Estimates from a network trained on simulations (not simulated directly)

ML-r2SCAN+rVV10 gives IrTe3 (space group Pca21) a calculated density of 9 g/cm³. ML-r2SCAN+rVV10 shifted to the HSE06 gap gives CH5MnO4V (space group P-1) a threshold energy for direct absorption of 10 per micrometer of 4.2 eV.